Estimates from a network trained on simulations for possibly hypothetical materials.

We ran ML-r²SCAN on Mo$_{2}$O$_{3}$(PO$_{4}$)$_{2}$ (Fmm2, No. 42) and found that its estimated VBM–CBM gap is 2.6 eV.
When Rb$_{2}$GeTe$_{3}$ (P$\bar{1}$, No. 2) is calculated with ML-r²SCAN, the estimated VBM–CBM gap is 1.2 eV.
We ran ML-r²SCAN on RbSr3Pt8 (R3m) and found that its estimated VBM–CBM gap is 0.0 eV.
We ran ML-r²SCAN+rVV10 on Y5HfMnFeN7 (P21/m) and found that its estimated VBM–CBM gap is 0.0 eV.
We ran ML-r²SCAN on Sc$_{2}$Rh$_{3}$Cu$_{2}$B$_{4}$ (Fmmm, No. 69) and found that its estimated VBM–CBM gap is 0.0 eV.
When Th$_{9}$Cu$_{6}$As$_{14}$Se$_{7}$ (P6$_{3}$, No. 173) is calculated with ML-r²SCAN, the estimated VBM–CBM gap is 0.0 eV.
We ran ML-r²SCAN+rVV10 on Cu2Hf8GaRh2Te20Cl3 (P-3m1) and found that its estimated VBM–CBM gap is 0.0 eV.
We ran ML-r²SCAN on ZrNb$_{6}$Sn$_{6}$ (P6/mmm, No. 191) and found that its estimated VBM–CBM gap is 0.0 eV.